ML-r2SCAN+rVV10 gives VAg3Te4 [P-43m, cubic] (temp. 300 K) a percentage contribution of tunneling to thermal conductivity of 3.4.

ML-r²SCAN gives Mg2AsInO6 [R3, rhombohedral] (temp. 300 K) an isochoric heat capacity per unit volume of 2.89 MJ/(m³ K).